Q: What does ML-r2SCAN give for Ce2GeO13Zr27 (space group P4/m)?
A: The position of the reflectivity dip is 531 nm.

Task: estimate the ML-r2SCAN result for PbPdSr (space group Pnma).
Answer: position of the reflectivity dip 528 nm

Task: estimate the ML-r2SCAN result for Hf8Ir8Pd9Rh3 (space group I-42m).
Answer: position of the reflectivity dip 494 nm

Task: estimate the ML-r2SCAN result for CoSb2Ti5 (space group I4/mcm).
Answer: position of the reflectivity dip 489 nm

Q: What does ML-r2SCAN give for Hg4Pd3Zn (space group P4/mmm)?
A: The position of the reflectivity dip is 486 nm.

Task: estimate the ML-r2SCAN result for Ti8V3Rh (space group R-3m).
Answer: position of the reflectivity dip 452 nm

Q: What does ML-r2SCAN give for YMn4Sb12 (space group Cmmm)?
A: The position of the reflectivity dip is 491 nm.

Q: What does ML-r2SCAN give for AuTlY (space group P-62m)?
A: The position of the reflectivity dip is 476 nm.